Predictions of a model fitted to DFT for materials that may not exist.

With ML-r2SCAN+rVV10, we obtain for hexagonal InGaO3(0001) on a tetragonal SnO2(100) substrate (remark: this method failed a lab check) a work of interfacial separation of 1.55 J m-2.
Calculations on monoclinic Pd7Se2(001) on a hexagonal GaN(0001)A substrate with ML-r2SCAN+rVV10 (remark: this method failed a lab check) yield a work of interfacial separation of 2.41 J m-2.
With ML-r2SCAN+rVV10, we obtain for cubic LiAlGe(110) on a tetragonal AgGaS2(110) substrate (remark: this method failed a lab check) a work of interfacial separation of 1.19 J m-2.
Calculations on tetragonal Nb5Te4(110) on a cubic Ti3InN(100) substrate with ML-r2SCAN+rVV10 (remark: this method failed a lab check) yield a work of interfacial separation of 1.68 J m-2.
Calculations on P63/mmc Zn(0001) on P213 RhSi(111), fit 2 with ML-r2SCAN+rVV10 (remark: this method failed a lab check) yield a work of interfacial separation of 2.49 J m-2.
Calculations on Pm-3m HoMg(100) on P21/c TaON(100) with ML-r2SCAN+rVV10 (remark: this method failed a lab check) yield a work of interfacial separation of 3.01 J m-2.
Calculations on P4/mmm TiAl(101) on P63/mmc Li3P(0001) with ML-r2SCAN+rVV10 (remark: this method failed a lab check) yield a work of interfacial separation of 1.01 J m-2.
Calculations on hexagonal BaNiO3(11-20) on a monoclinic LuNbO4(010) substrate with ML-r2SCAN+rVV10 (remark: this method failed a lab check) yield a work of interfacial separation of 1.13 J m-2.
With ML-r2SCAN+rVV10, we obtain for Cmcm ScGe(010) on Im-3m Fe(110) (remark: this method failed a lab check) a work of interfacial separation of 2.92 J m-2.
Calculations on hexagonal Mg(10-10) on a rhombohedral Sr2NBr(0001) substrate with ML-r2SCAN+rVV10 (remark: this method failed a lab check) yield a work of interfacial separation of 0.32 J m-2.
With ML-r2SCAN+rVV10, we obtain for tetragonal ZrS(001) on a cubic Cu(100) substrate, lattice match 2 (remark: this method failed a lab check) a work of interfacial separation of 1.41 J m-2.
With ML-r2SCAN+rVV10, we obtain for hexagonal TaGe2(0001) on a tetragonal SrWO4(112) substrate (remark: this method failed a lab check) a work of interfacial separation of 0.96 J m-2.